ML-r2SCAN+rVV10 predicts that La₆Co₃TeSe₂ [No. 12] has a reflectance (dip in reflectance) of 36.1 %.
ML-r²SCAN gives TiTc₂Te [No. 225] a reflectance (dip in reflectance) of 54.8 %.
ML-r²SCAN predicts that Co₂MoPd [No. 123] has a reflectance (dip in reflectance) of 61.9 %.
ML-r2SCAN+rVV10 predicts that K3PaPu2S6 [C2/m] has a reflectance (dip in reflectance) of 11.9 %.
ML-r²SCAN gives Ag₅Zr₂Si [No. 140] a reflectance (dip in reflectance) of 45.3 %.
ML-r²SCAN predicts that Y₂NiGa₂ [No. 64] has a reflectance (dip in reflectance) of 39.9 %.
ML-r²SCAN gives Ag12AlSn3 [P4/mmm] a reflectance (dip in reflectance) of 52.4 %.
ML-r²SCAN predicts that BaSr₉Ca₄₂P [No. 221] has a reflectance (dip in reflectance) of 49.8 %.
ML-r²SCAN predicts that Hf₂Al₂Ge [No. 63] has a reflectance (dip in reflectance) of 48.8 %.
ML-r²SCAN predicts that MgCa₂CeCu [No. 123] has a reflectance (dip in reflectance) of 45.5 %.
ML-r²SCAN predicts that Bi4F15 [R-3c] has a reflectance (dip in reflectance) of 1.0 %.
ML-r2SCAN+rVV10 predicts that La5RhTe4 [P-3m1] has a reflectance (dip in reflectance) of 21.2 %.
ML-r²SCAN gives CaHfMg₅Fe₄ [No. 166] a reflectance (dip in reflectance) of 51.6 %.
ML-r²SCAN predicts that Y₆NiSn₄Ru [No. 215] has a reflectance (dip in reflectance) of 42.3 %.
ML-r²SCAN predicts that HfNiAuGa [F-43m] has a reflectance (dip in reflectance) of 42.7 %.
ML-r²SCAN gives Ti₂ZrSnB [No. 123] a reflectance (dip in reflectance) of 44.7 %.
ML-r²SCAN gives Sc₃MgFe₂ [No. 123] a reflectance (dip in reflectance) of 44.4 %.
ML-r²SCAN predicts that Pr3CrAg [Cmcm] has a reflectance (dip in reflectance) of 50.3 %.
ML-r²SCAN gives MoV₃ [No. 225] a reflectance (dip in reflectance) of 54.0 %.
ML-r²SCAN gives Al₃FeCo₇Cu₇ [No. 186] a reflectance (dip in reflectance) of 52.5 %.
ML-r²SCAN gives VOsMn2 [R-3m] a reflectance (dip in reflectance) of 52.8 %.
ML-r²SCAN gives Pd₇AuSb₂ [No. 191] a reflectance (dip in reflectance) of 49.7 %.
ML-r²SCAN predicts that Lu3Ga4 [Immm] has a reflectance (dip in reflectance) of 41.1 %.
ML-r2SCAN+rVV10 gives LaPo [Fm-3m] a reflectance (dip in reflectance) of 13.4 %.
ML-r²SCAN predicts that WMnSc [No. 107] has a reflectance (dip in reflectance) of 50.7 %.
ML-r²SCAN predicts that CuPdSe [C2/m] has a reflectance (dip in reflectance) of 37.4 %.
ML-r2SCAN+rVV10 gives Bi4CSe2S [P31m] a reflectance (dip in reflectance) of 44.6 %.
ML-r²SCAN gives La2ZnGe3 [Pmm2] a reflectance (dip in reflectance) of 42.9 %.
ML-r²SCAN predicts that Dy₈ZnHgTe₂S₂ [No. 63] has a reflectance (dip in reflectance) of 31.5 %.
ML-r²SCAN predicts that ordered ScMg₀.₅Zn₀.₅ [No. 123] has a reflectance (dip in reflectance) of 45.5 %.
ML-r²SCAN gives Cu₈Ga₂Si [No. 12] a reflectance (dip in reflectance) of 53.2 %.
ML-r²SCAN predicts that SrPdAl [No. 189] has a reflectance (dip in reflectance) of 40.6 %.